Rough figures, taken from calculations and perturbed at random

crystal & symmetry & system & theory & remark & result \\
\hline
cubic zinc(II) sulfide (ZnS) & F$\bar{4}$3m, cubic & diffusion of the Se$_{\mathrm{S}}$-V$_{\mathrm{S}}$ complex, zinc-blende, charge state +2 & approximate HSE06 & - & E$_{m}$ (3D) 1.5 eV \\
ZnO & P63mc & S migration by the interstitial mechanism, wurtzite, charge +2 & approximate r²SCAN & - & 2D migration barrier in the (0 0 1) plane 0.88 eV \\
beta-Ga2O3 & C2/m & Al on Ga's site next to Ca on Ga's site & approximate HSE06 & - & (0/+) level relative to the valence band maximum 0.53 eV \\
wurtzite aluminium nitride & P6$_{3}$mc, hexagonal & nearest-neighbor V$_{\mathrm{N}}$–S$_{\mathrm{N}}$ pair & approximate HSE06 & - & (+/2+) level relative to the valence band maximum 3.28 eV \\
monoclinic HfO2 & P21/c & S on O's site next to Ta on Hf's site & approximate HSE06 & the host may rearrange around S_O–Ta_Hf(+7); S_O–Ta_Hf(+7) may not be converged; the host may rearrange around S_O(+6); S_O(+6) may not be converged; a level of S_O–Ta_Hf may be missing & binding energy E$_{b}$ (S$_{\mathrm{O}}^{6+}$ + Ta$_{\mathrm{Hf}}^{+}$ → (S$_{\mathrm{O}}$–Ta$_{\mathrm{Hf}}$)$^{7+}$, isolated defects minus complex) -1.59 eV \\
orthorhombic yttrium(III) fluoride (YF$_{3}$) & Pnma, orthorhombic & Mg$_{\mathrm{i}}$ diffusion, orthorhombic, charge state +2 & approximate HSE06 & - & migration barrier along [0 1 0] 2.11 eV \\
Ta & Im-3m & Mg migration by the vacancy mechanism, bcc, on Ta's site, paired with a vacancy of Ta & approximate r²SCAN & - & E$_{m}$ (3D) 0.67 eV \\
monoclinic zirconium oxide & P2$_{1}$/c, monoclinic & nearest-neighbor V$_{\mathrm{Zr}}$–Ti$_{\mathrm{Zr}}$ pair & approximate HSE06 & Ti_Zr–v_Zr can rearrange into a lower defect; v_Zr can rearrange into a lower defect & binding energy E$_{b}$ (Ti$_{\mathrm{Zr}}^{0}$ + V$_{\mathrm{Zr}}^{4-}$ → (Ti$_{\mathrm{Zr}}$–V$_{\mathrm{Zr}}$)$^{4-}$, isolated defects minus complex) 1.04 eV \\
zinc-blende CdTe & F-43m & Ag on Cd's site next to a vacancy of Cd & approximate HSE06 & Ag_Cd–v_Cd can rearrange into a lower defect & binding energy E$_{b}$ (Ag$_{\mathrm{Cd}}^{-}$ + V$_{\mathrm{Cd}}^{0}$ → (Ag$_{\mathrm{Cd}}$–V$_{\mathrm{Cd}}$)$^{-}$, isolated defects minus complex) 0.11 eV \\
zinc blende SiGe & - & nearest-neighbor Sb$_{\mathrm{Si}}$–Ga$_{\mathrm{Si}}$ pair, ordered alloy & approximate HSE06 & - & binding energy E$_{b}$ (Fermi level in the middle of the gap, isolated defects minus complex) 0.27 eV \\
hexagonal elemental ruthenium (Ru) & P6$_{3}$/mmc, hexagonal & diffusion of the Pt$_{\mathrm{Ru}}$-V$_{\mathrm{Ru}}$ complex, hcp & approximate r²SCAN & - & 2D migration barrier in the (0 0 1) plane 2.05 eV \\
monoclinic indium gallium zinc oxide (InGaZnO$_{4}$) & P2/m, monoclinic & nearest-neighbor N$_{\mathrm{O}}$–Al$_{\mathrm{Zn}}$ pair, ordered alloy & approximate HSE06 & Al_Zn–N_O(+5) has rearranged away from the named sites; Al_Zn–N_O(+5) may not be converged; the host may rearrange around Al_Zn–N_O(+5) & (+/5+) level relative to the valence band maximum 0.82 eV \\
hexagonal cobalt metal (Co) & P6$_{3}$/mmc, hexagonal & O$_{\mathrm{i}}$ diffusion, hcp & approximate r²SCAN & - & 2D migration barrier in the (0 0 1) plane 0.51 eV \\
diamond cubic elemental silicon & Fd$\bar{3}$m, cubic & nearest-neighbor Te$_{\mathrm{Si}}$–Ge$_{\mathrm{Si}}$ pair & approximate HSE06 & - & binding energy E$_{b}$ (neutral pair from neutral constituents, isolated defects minus complex) 0 eV \\
alpha-quartz silicon(IV) oxide & - & nearest-neighbor Na$_{\mathrm{i}}$–Ga$_{\mathrm{Si}}$ pair & approximate HSE06 & - & (0/+) level relative to the valence band maximum 0.45 eV \\
monoclinic hafnium zirconate (HfZrO$_{4}$) & Pc, monoclinic & nearest-neighbor Ta$_{\mathrm{Hf}}$–N$_{\mathrm{O}}$ pair, ordered alloy & approximate HSE06 & some electrons of N_O–Ta_Hf(-5) may be the host's own; N_O–Ta_Hf(-5) may not be converged; some electrons of Ta_Hf(-4) may be the host's own & binding energy E$_{b}$ (Fermi level at the conduction band minimum, isolated defects minus complex) -0.36 eV \\
monoclinic aluminium oxide (Al$_{2}$O$_{3}$) & C2/m, monoclinic & Sb$_{\mathrm{i}}$ diffusion, θ-phase, charge state +5 & approximate HSE06 & - & migration barrier along [0 1 0] 2.6 eV \\
rutile GeO2 & P42/mnm & N on O's site next to N on O's site & approximate HSE06 & the host may rearrange around N_O–N_O(+4) & (3+/4+) level relative to the valence band maximum 0.65 eV \\
cubic Y2O3 & Ia-3 & Ca on Y's site next to interstitial H & approximate HSE06 & - & (2−/0) level relative to the valence band maximum 4.21 eV \\
CuAu-type InGaAs$_{2}$ & - & nearest-neighbor C$_{\mathrm{As}}$–Be$_{\mathrm{Ga}}$ pair, ordered alloy & approximate HSE06 & - & binding energy E$_{b}$ (Be$_{\mathrm{Ga}}^{-}$ + C$_{\mathrm{As}}^{-}$ → (Be$_{\mathrm{Ga}}$–C$_{\mathrm{As}}$)$^{2-}$, isolated defects minus complex) 0 eV \\
bixbyite indium sesquioxide & - & nearest-neighbor V$_{\mathrm{O}}$–F$_{\mathrm{O}}$ pair & approximate HSE06 & - & binding energy E$_{b}$ (neutral pair from neutral constituents, isolated defects minus complex) 0.11 eV \\
2H-molybdenum(IV) sulfide & P6$_{3}$/mmc, hexagonal & nearest-neighbor F$_{\mathrm{S}}$–C$_{\mathrm{S}}$ pair & approximate HSE06 & - & (−/0) level relative to the valence band maximum 0.64 eV \\
hexagonal carborundum (SiC) & P6$_{3}$mc, hexagonal & Al$_{\mathrm{i}}$ diffusion, 4H, charge state +3 & approximate HSE06 & - & 2D migration barrier in the (0 0 1) plane 2.66 eV \\
wurtzite gallium mononitride & - & nearest-neighbor V$_{\mathrm{N}}$–Sc$_{\mathrm{Ga}}$ pair & approximate HSE06 & - & binding energy E$_{b}$ (Sc$_{\mathrm{Ga}}^{0}$ + V$_{\mathrm{N}}^{2+}$ → (Sc$_{\mathrm{Ga}}$–V$_{\mathrm{N}}$)$^{2+}$, isolated defects minus complex) 0.2 eV \\
zinc blende gallium(III) antimonide & - & nearest-neighbor V$_{\mathrm{Sb}}$–Te$_{\mathrm{Sb}}$ pair & approximate HSE06 & Te_Sb–v_Sb can rearrange into a lower defect; v_Sb(-1) can rearrange into a lower defect; v_Sb can rearrange into a lower defect & binding energy E$_{b}$ (Te$_{\mathrm{Sb}}^{+}$ + V$_{\mathrm{Sb}}^{-}$ + 2 e⁻ → (Te$_{\mathrm{Sb}}$–V$_{\mathrm{Sb}}$)$^{2-}$, isolated defects minus complex) 0.91 eV \\
anatase titanium(IV) oxide & - & nearest-neighbor Mg$_{\mathrm{Ti}}$–Mg$_{\mathrm{Ti}}$ pair & approximate HSE06 & - & binding energy E$_{b}$ (Mg$_{\mathrm{Ti}}^{2-}$ + Mg$_{\mathrm{Ti}}^{2-}$ → (Mg$_{\mathrm{Ti}}$–Mg$_{\mathrm{Ti}}$)$^{4-}$, isolated defects minus complex) -0.79 eV \\
diamond (carbon) & - & nearest-neighbor O$_{\mathrm{C}}$–Ge$_{\mathrm{C}}$ pair & approximate HSE06 & - & binding energy E$_{b}$ (neutral pair from neutral constituents, isolated defects minus complex) 2.24 eV \\
zinc-blende GaAs & F-43m & Be on Ga's site next to Si on As's site & approximate HSE06 & - & binding energy E$_{b}$ (Be$_{\mathrm{Ga}}^{-}$ + Si$_{\mathrm{As}}^{-}$ + h⁺ → (Be$_{\mathrm{Ga}}$–Si$_{\mathrm{As}}$)$^{-}$, isolated defects minus complex) -0.52 eV \\
WSe2 & P63/mmc & Cr migration by the interstitial mechanism, bulk 2H, charge +1, unpaired electrons: 5 & approximate HSE06 & - & 2D migration barrier in the (0 0 1) plane 0.61 eV \\
wurtzite beryllium monoxide & - & nearest-neighbor H$_{\mathrm{i}}$–V$_{\mathrm{Be}}$ pair & approximate HSE06 & - & binding energy E$_{b}$ (neutral pair from neutral constituents, isolated defects minus complex) 7.7 eV \\
cubic gold (Au) & Fm$\bar{3}$m, cubic & diffusion of the Ga$_{\mathrm{Au}}$-V$_{\mathrm{Au}}$ complex, fcc & approximate r²SCAN & - & E$_{m}$ (3D) 0.18 eV \\
zircon-type ZrSiO$_{4}$ & - & nearest-neighbor V$_{\mathrm{O}}$–La$_{\mathrm{Zr}}$ pair & approximate HSE06 & - & binding energy E$_{b}$ (La$_{\mathrm{Zr}}^{-}$ + V$_{\mathrm{O}}^{2+}$ → (La$_{\mathrm{Zr}}$–V$_{\mathrm{O}}$)$^{+}$, isolated defects minus complex) 0.89 eV \\